# A fitted model's guesses for materials that may not exist

tetragonal Zr7MnRh5 in P4/mcc was studied in ML-r²SCAN, where its shear modulus equals 41 GPa.

a Ni (111) coating on BaO (110) was studied in ML-r2SCAN+rVV10 with HSE06 band edges, where its electron injection barrier equals 0.8 eV.

Within ML-r2SCAN+rVV10 with HSE06 band edges, Sr-site Li in monoclinic SrSn3S4 in Pm (at the allowed chemical potentials that minimize its formation energy) (remark: further charges may be stable) is found to have an E_form (E_F at midgap) of 0.0 eV.

hexagonal PdCr3Co2(10-12) surface in P6/mmm was studied in ML-RPBE, where its RPBE-calculated nitrogen adsorption energy ΔE_N* equals -1.4 eV.

Within ML-HSE06, monoclinic Ag2GeO2F2 in C2/m is found to have an estimated bandgap energy of 2.1 eV.

Within ML-HSE06 with spin-orbit coupling where it matters, over all directions, Si2O3 in R-3c is found to have a CBM effective mass of 1.1 m_0.

Within ML-HSE06 with spin–orbit coupling, In0.375Ga0.625As0.8125Sb0.1875/Al0.0625Ga0.9375As0.9375Sb0.0625 on GaSb(001) (remark: this method failed a lab check) is found to have a ΔE_c (Al0.0625Ga0.9375As0.9375Sb0.0625 relative to In0.375Ga0.625As0.8125Sb0.1875) of 0.1 eV.

TaO(PO4) in Imm2 was studied in ML-r²SCAN, where its effective hole mass equals 2.5 m_0.